stack with a mixed oxide of lanthanum (75%) and thorium (25%) between amorphous SiO2 and amorphous HfO2 | ML-DFT-r2SCAN (remark: a learned potential made the glass; this method failed a lab check; the HfO2 is largely crystalline) | threshold voltage shift -0.58 V
Ag2InBS4 (I-4) | ML-r²SCAN+rVV10 | electron band mass 0.22 m_e